{"compound": "BaY6ThON7", "space_group": "P4/mmm", "method": "ML-r2SCAN+rVV10", "cohesive energy [eV/atom]": 6.48}